Estimated by a model fitted to DFT

{"compound": "orthorhombic dicalcium germanide (001) on top of B1 potassium fluoride (100)", "method": "ML-estimated r²SCAN+rVV10", "work of separation W_sep [J m⁻²]": 0.4}
{"compound": "monoclinic Pt3Si(10-1) on top of cubic antiperovskite Ca3PN(110)", "method": "ML-estimated r²SCAN+rVV10", "remark": "this method failed a lab check: work of separation", "work of separation W_sep [J m⁻²]": 1.8}
{"compound": "tetragonal Sr4As2O(001) on top of rhombohedral sodium lutetium sulfide (10-14)", "method": "ML-estimated r²SCAN+rVV10", "work of separation W_sep [J m⁻²]": 0.6}
{"compound": "cubic HfRu(110) on top of rutile-type ruthenium dioxide (110)", "method": "ML-estimated r²SCAN+rVV10", "work of separation W_sep [J m⁻²]": 4.3}
{"compound": "orthorhombic V3B4(001) on top of tetragonal niobium arsenide (001)", "method": "ML-estimated r²SCAN+rVV10", "work of separation W_sep [J m⁻²]": 4.5}
{"compound": "cubic LaPt2(111) on top of rhombohedral aluminum fluoride (0001)", "method": "ML-estimated r²SCAN+rVV10", "remark": "this method failed a lab check: work of separation", "work of separation W_sep [J m⁻²]": 2.1}
{"compound": "orthorhombic Cu2SnTe3(121) on top of tetragonal Ti5Te4(100)", "method": "ML-estimated r²SCAN+rVV10", "work of separation W_sep [J m⁻²]": 0.7}
{"compound": "orthorhombic perovskite SrNbO3(101) on top of cubic calcium sulfide (100)", "method": "ML-estimated r²SCAN+rVV10", "remark": "this method failed a lab check: work of separation", "work of separation W_sep [J m⁻²]": 1.7}
{"compound": "body-centered cubic sodium(110) on top of orthorhombic calcium bromide (100)", "method": "ML-estimated r²SCAN+rVV10", "remark": "this method failed a lab check: work of separation", "work of separation W_sep [J m⁻²]": 0.2}
{"compound": "tetragonal ditantalum silicide (112) on top of CuAu-type NbIr(100)", "method": "ML-estimated r²SCAN+rVV10", "work of separation W_sep [J m⁻²]": 5.2}
{"compound": "rhombohedral antimony(01-15) on top of zircon-type thorium silicate (100)", "method": "ML-estimated r²SCAN+rVV10", "remark": "this method failed a lab check: work of separation", "work of separation W_sep [J m⁻²]": 0.4}
{"compound": "P2/c GdTaO4(010) on Pnnm InS(010)", "method": "ML-estimated r²SCAN+rVV10", "work of separation W_sep [J m⁻²]": 0.6}
{"compound": "tetragonal barium titanate (110) on top of cubic chromium nitride (100)", "method": "ML-estimated r²SCAN+rVV10", "work of separation W_sep [J m⁻²]": 1.4}
{"compound": "α-CaF2(110) on top of rhombohedral bismuth triiodide (01-12)", "method": "ML-estimated r²SCAN+rVV10", "work of separation W_sep [J m⁻²]": 0.3}
{"compound": "Im-3m W(110) on Pm-3m ErMg(100)", "method": "ML-estimated r²SCAN+rVV10", "work of separation W_sep [J m⁻²]": 3.3}
{"compound": "face-centered cubic rhodium(110) on top of hexagonal gallium(II) sulfide (0001)", "method": "ML-estimated r²SCAN+rVV10", "remark": "this method failed a lab check: work of separation", "work of separation W_sep [J m⁻²]": 1.3}